# Values estimated by a neural network for materials that may not exist (not simulated directly)

ML-r2SCAN meta-GGA run on CuBe gate electrode on a-HfO2, with 4.5 O/nm² at the interface (remark: a learned potential made the glass; this method failed a lab check) finished: EWF = 4.00 eV
ML-r2SCAN meta-GGA run on AlSc on amorphous HfO2 with 2 O/nm² between them (remark: a learned potential made the glass; this method failed a lab check) finished: EWF = 3.46 eV
ML-r2SCAN meta-GGA run on AuMo gate electrode on a-HfO2, with 7 O/nm² at the interface (remark: a learned potential made the glass; this method failed a lab check) finished: EWF = 5.20 eV
ML-r2SCAN meta-GGA run on crystalline Pt3Ni gate electrode on a-SiO2 (remark: a learned potential made the glass; this method failed a lab check) finished: EWF = 5.21 eV
ML-r2SCAN meta-GGA run on SrZr gate electrode on a-HfO2 (remark: a learned potential made the glass; this method failed a lab check) finished: EWF = 3.25 eV
ML-r2SCAN meta-GGA run on NiTi gate electrode on a-ZrO2, with 2 O/nm² at the interface (remark: a learned potential made the glass; this method failed a lab check) finished: EWF = 3.78 eV
ML-r2SCAN meta-GGA run on crystalline TiW gate electrode on a-ZrO2, with 2 O/nm² at the interface (remark: a learned potential made the glass; this method failed a lab check) finished: EWF = 3.76 eV
ML-r2SCAN meta-GGA run on crystalline VWN2 gate electrode on a-HfO2, with 7 O/nm² at the interface (remark: a learned potential made the glass; this method failed a lab check) finished: EWF = 5.46 eV
ML-r2SCAN meta-GGA run on Cr3Rh gate electrode on a-Al2O3 (remark: a learned potential made the glass; this method failed a lab check) finished: EWF = 4.30 eV
ML-r2SCAN meta-GGA run on largely disordered LuZr gate electrode on a-Al2O3, with 7 O/nm² at the interface (remark: a learned potential made the glass; this method failed a lab check) finished: EWF = 3.16 eV
ML-r2SCAN meta-GGA run on Nb3Si on amorphous SiO2 (remark: a learned potential made the glass; this method failed a lab check) finished: EWF = 4.04 eV
ML-r2SCAN meta-GGA run on crystalline Zr3TaC4 gate electrode on a-ZrO2 (remark: a learned potential made the glass; this method failed a lab check) finished: EWF = 4.08 eV
ML-r2SCAN meta-GGA run on Ru3Pt on amorphous ZrO2 with 7 O/nm² between them (remark: a learned potential made the glass; this method failed a lab check) finished: EWF = 5.71 eV
ML-r2SCAN meta-GGA run on SiTi gate electrode on a-HfO2 (remark: a learned potential made the glass; this method failed a lab check) finished: EWF = 3.72 eV
ML-r2SCAN meta-GGA run on Nb3Ti gate electrode on a-HfO2, with 4.5 O/nm² at the interface (remark: a learned potential made the glass; this method failed a lab check) finished: EWF = 3.85 eV
ML-r2SCAN meta-GGA run on In3Mn gate electrode on a-SiO2 (remark: a learned potential made the glass; this method failed a lab check) finished: EWF = 4.06 eV